Rough figures, taken from calculations and perturbed at random

[approximate HSE06] alpha-Al2O3 in R-3c, hafnium on the aluminum site: transition level below conduction band (0/-1) = 0.55 eV
[approximate HSE06] HfZrO4 in Pc, magnesium-yttrium pair (Mg(Hf)–Y(Hf)), alloy in an ordered configuration (remark: the host may rearrange around Mg_Hf–Y_Hf(+1); Mg_Hf–Y_Hf can rearrange into a lower defect): transition level below conduction band (+1/0) = 4.85 eV
[approximate HSE06] monoclinic ZrO2 in P21/c, Ga on Zr's site next to Nb on Zr's site: transition level below conduction band (0/-1) = 1.14 eV